Machine-learning estimates, not calculations

compound & symmetry & case & method & remark & result \\
\hline
zinc-blende GaP & F-43m & pair made of a vanadium interstitial defect and a N dopant on a P site & ML-HSE & - & association energy for neutral pair from neutral constituents (positive if bound) 0.51 eV \\
B4 ZnO & - & 1NN complex of one Mn atom in an interstitial position with one Fe atom in an interstitial position & estimated HSE06 & - & binding energy (positive if they attract) (Fe_i(0) + Mn_i(0) → Fe_i–Mn_i(0)) 0.63 eV \\
wurtzite GaN & - & iron in place of one gallium atom paired with a chromium interstitial & ML-predicted HSE06 & - & reaction energy gain for Fe_Ga(0) + Cr_i(+3) → Fe_Ga–Cr_i(+3) 0.34 eV \\
MoS2 & P63/mmc & interstitial Ni diffusion, bulk 2H, charge +2 & estimated r2SCAN & - & hopping barrier for long-range diffusion 0.95 eV \\
α-Al2O3 & - & single C atom replacing O in the first coordination shell of the Be_i defect & ML-estimated HSE06 & shallow levels aren't counted & (0/-2) level measured from the valence band maximum 7.62 eV \\
4H-silicon carbide & #186 & pair made of Si-site vanadium and Si-site vanadium & ML-HSE06 & - & E$_{bind}$ for vanadium$_{\mathrm{Si}}^{0}$ + vanadium$_{\mathrm{Si}}^{0}$ -> (vanadium$_{\mathrm{Si}}$–vanadium$_{\mathrm{Si}}$)$^{0}$ (energy cost of separating the pair) 0.48 eV \\
zinc-blende AlAs & - & C_As substitutional defect directly beside Ca at a site normally held by Al & ML-HSE06 & - & binding energy of the -1 complex 0.42 eV \\
wurtzite AlN & - & complex of the Sc_Al substitutional defect and As occupying one N site at nearest-neighbour separation & ML-estimated HSE06 & - & binding energy (positive if they attract) (As_N(+3) + Sc_Al(0) + h⁺ → As_N–Sc_Al(+4)) 0.66 eV \\
bixbyite In2O3 & - & Mg-on-In substitution immediately neighbouring Cu on the In sublattice & ML-predicted HSE06 & - & charge-neutral pair binding energy 0.85 eV \\
hafnon, HfSiO4 & - & nearest-neighbour configuration of substitutional Nb on the Si site and substitutional Nb on the Hf site & ML-predicted HSE06 & - & E_B (neutral) 0.82 eV \\
cubic BAs & - & F_As-Y_B pair & estimated HSE06 & shallow levels aren't counted & (+1/0) level measured from the valence band maximum 0.68 eV \\
sphalerite-type CdTe & - & As on Te's site next to Mg on Cd's site & ML-predicted HSE06 & - & pair binding energy at total charge -1 0.16 eV \\
α-quartz SiO2 & - & substitutional Lu on the Si site as a nearest neighbour of one Sn atom in place of a host Si atom & ML-predicted HSE06 & - & binding energy in the neutral charge state 0.21 eV \\
SiGe, ordered as zinc blende (the real alloy is random) & - & nearest-neighbor pair of oxygen substituting for germanium and boron replacing a silicon atom & ML-estimated HSE06 & - & binding energy of the pair in charge state -1 0.35 eV \\
ZrO2 & P21/c & Sb on interstitial sites in the +3 charge state, monoclinic & ML-estimated HSE06 & - & kinetic barrier to long-range diffusion 2.34 eV \\
zinc-blende InP & - & Fe_In-K_i complex & ML-estimated HSE06 & - & binding energy (positive if they attract) (Fermi level at the valence band's top) 0.15 eV \\
InGaZnO4 & P2/m & Sn_Ga substitutional defect next to substitutional Li on the In site, an ordered alloy & estimated HSE06 & - & reaction energy gain for Li_In(+1) + Sn_Ga(+1) → Li_In–Sn_Ga(+2) -0.06 eV \\
hcp Ru & - & Cu_Ru + V_Ru complex & ML-estimated r2SCAN & - & hopping barrier for long-range diffusion 2.08 eV \\
cubic diamond (C) & - & complex of Bi substituting for C and Sn replacing a C atom & surrogate HSE06 & - & complex binding energy for total charge -1 -0.76 eV \\
silicon & - & Sb_Si substitutional defect in the first coordination shell of one Li atom in an interstitial position & ML-estimated HSE06 & shallow levels aren't counted & +2/0 thermodynamic level below the CBM 0.15 eV \\
monoclinic HfO2 & - & As at a site normally held by O immediately neighbouring the Li interstitial & estimated HSE06 & shallow levels aren't counted & distance of the +6/+4 level below the conduction band 4.2 eV \\
rutile SnO2 & P42/mnm & Mg_Sn-Ta_Sn pair & ML-predicted HSE06 & shallow levels aren't counted & 0/-1 level relative to the VBM 0.84 eV \\
zinc-blende ZnS & - & Br in place of one S atom paired with substitutional Ga on the S sublattice & ML-estimated HSE06 & - & complex binding energy for total charge 0 0.65 eV \\
quartz-type GeO2 & - & first-neighbour pair formed by substitutional Br on the O site and the P-on-O substitution & ML-HSE06 & - & pair binding energy for a Fermi level at mid-gap 0.48 eV \\